Machine-learning estimates (not first-principles results).

Calculations on monoclinic Sr6MnFe5Os3O22 [C2/m, no. 12] with ML-r2SCAN+U yield a density of 6.72 g/cm³.